Task: estimate the ML-r2SCAN+U result for Na₃CaNi₂Sb₃O₁₂ [P1̄] (remark: without LO-TO splitting).
Answer: highest phonon wavenumber at q = 0 (without LO–TO splitting) 741 cm-1

Task: estimate the ML-r2SCAN+U result for MnCrO4 [P2/c] (remark: without LO-TO splitting).
Answer: highest phonon wavenumber at q = 0 (without LO–TO splitting) 749 cm-1

Q: What does ML-r2SCAN give for Na4Al3Si3O12Cl [P-43n] (remark: without LO-TO splitting)?
A: The highest phonon wavenumber at q = 0 (without LO–TO splitting) is 1077 cm-1.

Task: estimate the ML-r2SCAN result for Cr₂La₄SrBaN₈ [P3m1] (remark: without LO-TO splitting).
Answer: highest phonon wavenumber at q = 0 (without LO–TO splitting) 770 cm-1

Task: estimate the ML-r2SCAN+rVV10 result for NdTeF [P4/nmm] (remark: without LO-TO splitting).
Answer: highest phonon wavenumber at q = 0 (without LO–TO splitting) 284 cm-1

Task: estimate the ML-r2SCAN+U+rVV10 result for stranskiite (CuZn₂As₂O₈) (remark: without LO-TO splitting).
Answer: highest phonon wavenumber at q = 0 (without LO–TO splitting) 878 cm-1

Q: What does ML-r2SCANh give for Cd₂BaSb₂ [I4₁/amd] (remark: without LO-TO splitting)?
A: The highest phonon wavenumber at q = 0 (without LO–TO splitting) is 169 cm-1.

Q: What does ML-r2SCAN give for Pd₄Sc₃ [R3̄] (remark: without LO-TO splitting)?
A: The highest phonon wavenumber at q = 0 (without LO–TO splitting) is 232 cm-1.